compound	space group	system	method	remark	result
HfCo5	F-43m	one hafnium and one cobalt atom with their lattice sites swapped, charge: 0	ML-r²SCAN	-	formation energy of a close antisite pair 1.2 eV
Zr2Cl3O4F31	R3m	-	ML-HSE	-	estimated band-gap energy 4.8 eV
Er-211 (BaEr2CuO5)	-	-	ML-HSE	4f levels left out	estimated band-gap energy 3.8 eV
non-crystalline (SiO2)0.61(GeO2)0.39	-	-	ML-r2SCAN+rVV10	a learned potential made the glass	Young's modulus E 58 GPa
HfNBr	R-3m	substitutional gadolinium impurity at the hafnium site, at the allowed chemical potentials that minimize its formation energy	ML-r2SCAN+rVV10 with HSE06 band edges	further charges may be stable	midgap formation energy 0.6 eV
film of Ce(111) on B-terminated ReB2(0001)	-	-	ML-r2SCAN+rVV10	this method failed a lab check	work of separation 3.7 J/m²
non-crystalline (SiO2)0.63(MgO)0.31(TiO2)0.06	-	-	ML-r2SCAN+rVV10	a learned potential made the glass	formation energy relative to the pure elements -3.0 eV/atom
Y6CuSb2	P-62m	-	ML-r2SCAN+rVV10	-	plasma frequency 2.1 eV